{"compound": "intermetallic Li3Mn3Sn2(110) surface", "space_group": "Pn-3m, No. 224", "method": "ML-r2SCAN", "work function φ [eV]": 3.37}